None of the values below was calculated or measured; each is a machine-learned estimate of what the named method would yield. Some random noise has been added.

ML-predicted DFT-r2SCAN predicts the minimum segregation energy (interface minus semiconductor interior, at the most favourable site) for the H interstitial at the plane of contact between a-Nb2O5 and Si(001) (remark: an idealized interface; a learned potential made the glass) to be about -1.50 eV.
The ML-predicted DFT-r2SCAN value of the segregation energy per dopant atom for the As_Si substitutional defect at the interface between Er (hcp) and Si(110) (remark: an idealized interface) is about -1.7 eV.
ML-predicted DFT-r2SCAN predicts the best-site segregation energy (interface minus semiconductor interior) for As substituting for Ge where Yb meets Ge(111) (remark: an idealized interface) to be -1.1 eV.
Applied to the Al_Si substitutional defect at an interface site in the Sc/Si(001) stack (remark: an idealized interface), ML-predicted DFT-r2SCAN gives the best-site segregation energy as about -1.1 eV.
The ML-predicted DFT-r2SCAN value of the segregation energy (dopant energy at the best interface site minus that inside the semiconductor) for an interstitial Li atom at the interface of a-HfO1.22N0.52 on SiGe(001) (remark: an idealized interface; a learned potential made the glass) is -1.6 eV.
Using ML-predicted DFT-r2SCAN, we find that the interface segregation energy (lowest-energy interface site minus semiconductor bulk site) for the Sc interstitial where Y (hcp) meets Si(111) (remark: an idealized interface) is about -0.76 eV.
If you need the energy of segregation (dopant at the optimal interface site minus dopant in the semiconductor) for an interstitial Li atom at the interface that Si(001) forms with a-Ta0.6Si0.4O2.3 (remark: an idealized interface; a learned potential made the glass), ML-predicted DFT-r2SCAN gives -1.6 eV.
ML-predicted DFT-r2SCAN puts the segregation energy (final minus initial energy as the dopant leaves the semiconductor interior for the best interface site) for ScGe on SiGe(001) with substitutional C on the Si site at the interface (remark: an idealized interface) at about -0.10 eV.
What does ML-predicted DFT-r2SCAN give for the dopant segregation energy of S at a site normally held by Ge at the interface that Ge(111) forms with Y5Ge3 (remark: an idealized interface)? -4.09 eV.
Note that the ML-predicted DFT-r2SCAN best-site segregation energy for Fe at an interstitial site located at the Si(111)/Sr (fcc) boundary (remark: an idealized interface) is -1.5 eV.
The interfacial dopant segregation energy obtained with ML-predicted DFT-r2SCAN for substitutional C at the interface between Ta2B and Si(110) (remark: an idealized interface) is about -0.4 eV.
System: interstitial Li at the RhGa/Si(111) interface (remark: an idealized interface); functional: ML-predicted DFT-r2SCAN; segregation energy per dopant atom: -1.2 eV.
Estimated segregation energy (minimum dopant energy over interface sites minus its energy within the semiconductor) for the Cr (bcc)/SiGe(001) interface with one Mo atom in an interstitial position (remark: an idealized interface) (ML-predicted DFT-r2SCAN): -2.00 eV.
Density functional theory with ML-predicted DFT-r2SCAN puts the dopant segregation energy (positive if the dopant prefers the semiconductor interior to every interface site) for Ag3Sn on Si(001) with one P atom in place of a host Si atom at the interface (remark: an idealized interface) at -1.0 eV.
Evaluating the segregation energy (negative when the best interface site is more stable than a site inside the semiconductor) for interstitial O at the junction of VNi3 and Si(110) (remark: an idealized interface) with ML-predicted DFT-r2SCAN gives -0.9 eV.
ML-predicted DFT-r2SCAN | an interface between Ag and SiGe(001) containing Mg at a site normally held by Si (remark: an idealized interface) | interfacial segregation energy (energy at the preferred interface site, taking the semiconductor interior as zero) | about -1.49 eV
